A fitted model's guesses (not simulated directly):

[ML-r2SCAN+rVV10] a-P₀.₃₃Te₀.₃₂Se₀.₃₅ (remark: a learned potential made the glass): formation energy per atom (E_form) = 0.09 eV/atom